A machine-learned model estimated all of the following values to approximate the stated functional; they are not calculations or measurements. Some random noise has been added.

The predicted defect-pair binding energy for an interstitial S atom paired with interstitial Pt at nearest-neighbour distance in Ge (Fd-3m) (remark: all defects neutral), using surrogate HSE06, is 0.6 eV.
When an extra Al atom between lattice sites immediately neighbouring an extra Ag atom between lattice sites in germanium (remark: all defects neutral) is treated with surrogate HSE06, the pair binding energy is 1.3 eV.
Modelling substitutional Ni on the Ge site directly beside the Au interstitial in SiGe, ordered as zinc blende (the real alloy is random) (remark: all defects neutral) with surrogate HSE06, one finds that the binding energy is about 2.3 eV.
Surrogate HSE06 predicts the defect-defect binding energy for substitutional Re on the Si site as a nearest neighbour of a single Zr interstitial in SiGe, ordered as zinc blende (the real alloy is random) (remark: all defects neutral) to be 2.2 eV.
For Si (Fd-3m) containing an interstitial Hf atom attached to a complex of one vacancy and three Te on adjoining lattice sites, surrogate HSE06 gives the interstitial trapping energy (energy before capture minus energy after, neutral charge states throughout) as 1.3 eV.
Our surrogate HSE06 estimate of the interstitial trapping energy (energy before capture minus energy after, neutral charge states throughout) for the Na interstitial bound to the Bi4V complex in Ge is 0.86 eV.
The surrogate HSE06 result for the interstitial binding energy (relative to the existing neutral cluster and a distant neutral interstitial, positive if bound) of the defect in Si (Fd-3m) made by adding a single Ti interstitial to the vacancy-dopant cluster Sb4V is 1.2 eV.
Method: surrogate HSE06; property: interstitial binding energy (relative to the existing neutral cluster and a distant neutral interstitial, positive if bound); structure: the complex formed when an interstitial Pd atom joins the SnV cluster in silicon; value: 3.6 eV.
For a system consisting of Si (Fd-3m) containing an extra Ta atom between lattice sites attached to a complex of one vacancy and two Zn on adjoining lattice sites (remark: all defects neutral), the surrogate HSE06 interstitial-to-cluster binding energy is 2.54 eV.
In surrogate HSE06, the pair binding energy associated with the nearest-neighbour configuration of the Ni-on-Si substitution and the Pd_i defect in silicon (remark: all defects neutral) is 1.5 eV.
